Machine-learning estimates for materials that may not exist (not first-principles results)

compound & symmetry & system & method & ionization potential [eV] \\
\hline
LaBTeO5 & Pbca & (110) surface & ML-r²SCAN & 6.3 \\
(-111) Mg12BeHg2Se5S10 surface & P-1, No. 2 & - & ML-r2SCAN+rVV10 & 5.9 \\